Estimates, from a fitted model

Columns: ML-estimated lattice thermal conductivity [W/(m K)]; ML-estimated elastic modulus [GPa]; ML-estimated linear thermal expansion coefficient [×10⁻⁶ K⁻¹]
In1 Se3 Sn1 is 1.2 38 12
As2 La1 Na3 is 1.7 63 22
Ba3 S1 Si1 is 0.8 40 14
Ba2 W3 is 5.3 58 11
Pt1 Sb2 Se1 is 2.6 90 11
Mn3Ir0.19Co0.81Si is 7.5 230 13
Na2CdAu4S4 is 1.0 33 21
As3 Co2 K3 Li2 is 2.0 39 25
Mo1 Sb3 is 2.8 140 12
As3 Ca2 Mn2 is 3.5 80 16
Fe1 Te2 Y6 is 2.8 90 13
Mn2 Si1 Te1 is 4.6 90 15
Na1 P2 Pr1 is 2.3 79 16
Cu0.72Ag0.28InTe2 is 2.1 48 9
Bi3 O7 Sb1 Sn1 is 1.0 80 11
Sb3 Sn1 is 1.8 52 15
Ga1 Sc1 Te3 is 1.6 43 13
Ni2 Sb2 Sc1 Zn1 is 3.4 120 13
Fe1 Li1 Se2 is 2.7 34 17
Al1 Ba3 Sb3 is 0.9 44 15
Cs0.388K0.012Be0.2Ga2.4Te4 is 1.2 37 14
As2 Ce1 Ga1 Rh1 (I4/mmm) is 3.2 120 14
Au1 In1 Sc1 (F-43m) is 5.0 120 13
Mn1.6Ru1.4Sb is 4.5 180 11
Ca3AlSb3 is 1.4 60 15
Cd2 La1 Sb2 (P-3m1) is 1.8 60 14
Mn1 Se3 W1 is 4.9 67 9
Zn0.76Mn0.24Te is 5.4 52 7.8
In5 Li1 Rh1 is 1.8 90 18
Ag2 S2 Sr1 is 1.2 63 16
Cu0.2Au0.8BiTe2 is 0.51 46 17
Bi2 Fe1 Te1 is 1.3 44 16